formula, symmetry, system, functional, defect formation enthalpy ΔHf [eV]
SnLa6Sb2, "P-62m, no. 189", "neutral Sb vacancy, Sb-rich", ML-r2SCAN+rVV10, 4.41